Neural-network predictions for real and hypothetical materials (not simulated directly):

(111) GeW15 surface [Pm-3m] / ML-r2SCAN / electron work function: 4.4 eV
indium oxide fluoride [I-4] / ML-r2SCAN / r2SCAN electronic dielectric constant: 3.6
bilayer NbSeS / ML-r2SCAN+rVV10 (remark: this method failed a lab check) / work of adhesion: 0.37 J m-2
CaNi6Pd [Pm-3n] / ML-r2SCAN (remark: without LO-TO splitting) / top zone-centre optical mode: 306 1/cm
P in Ru at 400 K / ML-r2SCAN / grain boundary segregation free energy: -1.4 eV
Al2O3 [C2/m], Sb on Al's site / ML-r2SCAN with HSE06 band edges (remark: further charges may be stable) / (0/-) CTL above the VBM: 5.3 eV
TiTe2(0001)/Ca3BiN(110) contact / ML-r2SCAN+rVV10 with HSE06 band edges (remark: this method failed a lab check) / Schottky barrier to the conduction band: 1.1 eV
Ir2Si(001)/CaO(100) contact, fit 2 / ML-r2SCAN+rVV10 with HSE06 band edges (remark: this method failed a lab check) / Schottky barrier to the conduction band: 2.3 eV
film of La2O3 on Si3Ge / ML-r2SCAN with hybrid band edges (remark: a learned potential made the glass; this method failed a lab check) / conduction band offset (barrier for electrons): 2.0 eV
TlErS2(0001) grown on cubic ZnS(110) / ML-r2SCAN+rVV10 (remark: this method failed a lab check) / interfacial work of separation: 0.2 J m-2
BaCuS3Sc [Cmcm], substitutional Pm impurity at the Sc site, in the growth that favours it most / ML-r2SCAN with HSE06 band edges (remark: further charges may be stable) / E_form (EF at midgap): 0.2 eV
(010) strontium pyroantimonate surface [Cmcm] / ML-r2SCAN / ionization energy: 6.5 eV
Ca2Li4MgN6Sn2 [C2/m], substitutional C impurity at the N site / ML-HSE06 (remark: further charges may be stable) / (0/-) CTL above the VBM: 1.2 eV
Ge7Hf5V5 [Imm2] / ML-r2SCAN / orientation-averaged linear expansion coefficient α(300 K): 9 ppm/K
As3CsSn21 [Pm] / ML-r2SCAN / ΔHf: 0.0 eV per atom
Ag2GaAlO4 [Ima2] / ML-r2SCAN / isotopically pure average lattice thermal conductivity at 300 K (r2SCAN, BTE): 2.3 W m-1 K-1
LiYP4O12 [C2/c] / ML-r2SCAN / electron effective mass: 0.6 mₑ
amorphous C60B12N19Si9 at 3.049 g/cm³ / ML-r2SCAN+rVV10 (remark: a learned potential made the glass) / Young's modulus E: 462 GPa
GaAs/Si on GaAs(110) / ML-HSE06+SOC (remark: this method failed a lab check) / barrier height for holes going from GaAs to Si: 0.1 eV
aluminium monotelluride [R-3m] / ML-r2SCAN+rVV10 / bulk elastic modulus: 25 GPa
Ra3RuO7 [P4/mbm] / ML-r2SCAN / bulk elastic modulus: 75 GPa
Pt(001)–Si-ended La2SiO5(010) (X1 oxyorthosilicate structure) interface / ML-r2SCAN+rVV10 with HSE06 band edges / Schottky barrier to the conduction band: 3.1 eV
C14H21NO3 [P2_1] / ML-r2SCAN+rVV10 / bulk elastic modulus: 12 GPa
ordered Cd0.25Zn0.75Se [P-4m2], substitutional Li impurity at the Zn site / ML-r2SCAN+rVV10 with HSE06 band edges (remark: further charges may be stable) / (0/-) CTL above the VBM: 0.1 eV
Pd3Pb2SeS [R3m], (0001) surface / ML-RPBE / RPBE Ead(OH): 0.7 eV
Y3Hf on amorphous HfO2 / ML-r2SCAN (remark: a learned potential made the glass) / ideal work of separation with unrelaxed surfaces: 3.9 J m-2
junction between Ge and GaAsP (75% P), (001) orientation, at the in-plane lattice constant of AlAs0.0625P0.9375 / ML-HSE06+SOC (remark: this method failed a lab check) / barrier height for holes going from Ge to GaAs0.25P0.75: 1.1 eV
SnBr4 [I41/a] / ML-HSE06 / ε∞: 3.3
Mg2ZnTe3 [Cmc21], carriers: holes / ML-HSE06 with spin-orbit coupling where it matters, averaged at 300 K, over all directions / average hole effective mass (HSE06): 0.8 mₑ
Ba3Cr2Se6 [P4_2] / ML-r2SCAN / modulus of rigidity (G): 21 GPa
InGa3As4 [P-43m], (110) surface / ML-r2SCAN / specific surface energy: 0.6 J m-2
Ba2Sr2Sb2O [I4mm] / ML-r2SCAN+rVV10 / modulus of rigidity (G): 26 GPa